{"compound": "CdGaON", "space_group": "Pca2₁", "system": "Si at the Ga position (Si_Ga)", "method": "ML-DD-RSH-CAM", "remark": "further charges may be stable", "charge-state transition level (1+/0) referenced to the VBM [eV]": 2.11}
{"compound": "ScInSn(130)", "space_group": "Cmcm", "method": "ML-r²SCAN+rVV10", "surface energy γ [J/m2]": 0.97}